Estimated by a model fitted to DFT

cubic Ca (111)/fcc Pt (110); ML-estimated r²SCAN+rVV10; work of separation 4.17 J/m²